To the reader: each result here is what a machine-learned model estimates the named functional would give, not a calculation or measurement. Some random noise has been added.

The value we adopt for the ML-estimated HSE06 pairwise binding energy of the Mo interstitial and a single Hf interstitial on neighbouring sites in C (remark: all defects neutral) is 4.9 eV.
As for Cu3Au(111)/tetragonal zirconia-type ZrO2(101) with 1.0e15 B atoms per square centimetre between film and substrate (remark: this method failed a lab check: a work of adhesion's change between two substrates), the work of separation with ML-estimated r2SCAN+rVV10 comes out at about 1.5 J/m².
What does ML-estimated r2SCAN give for the energy of segregation (dopant at the optimal interface site minus dopant in the semiconductor) of Ta2Ni on Ge(001) with Mg substituting for Ge at the interface (remark: an idealized interface)? about -1.6 eV.
Here the neutral binding energy (referenced to the two isolated neutral defects, positive if pairing is favoured) for the first-neighbour pair formed by the Mn interstitial and a substitutional Be atom in Ge (Fd-3m) is given by ML-estimated HSE06 as 1.77 eV.
Estimated interstitial-to-cluster binding energy for a single Al interstitial attached to a complex of one vacancy and one Bi on adjoining lattice sites in Si (remark: all defects neutral) (ML-estimated HSE06): 4.7 eV.
The ML-estimated r2SCAN prediction for the segregation energy per dopant atom of an extra Sc atom between lattice sites at an interface site in the WGe2/Si(110) stack (remark: an idealized interface) is -2.91 eV.
The table lists the ML-estimated r2SCAN bulk-to-interface segregation energy for the PtAl2/Si(110) interface with interstitial Ni (remark: an idealized interface) as -0.80 eV.
[ML-estimated HSE06] The pairwise binding energy for Fe on a host lattice site and a single Sb atom replacing Si in adjacent positions in the Si (Fd-3m) lattice (remark: all defects neutral) is 1.8 eV.
We report the ML-estimated HSE06 binding energy (drop in energy from two distant neutral defects to one neutral pair) for one Cr atom in place of a host Si atom and a single Ru interstitial on neighbouring sites in SiGe (F-43m) as 2.0 eV.
With ML-estimated HSE06, the neutral complex binding energy for substitutional Na on the Be site in the first coordination shell of an interstitial vanadium atom in BeO (P63mc) is 7.6 eV.
With ML-estimated r2SCAN, the interfacial segregation energy for In substituting for Ge at the junction of amorphous Zr0.8Sc0.2O1.9 and Ge(001) (remark: an idealized interface; a learned potential made the glass) is -0.2 eV.
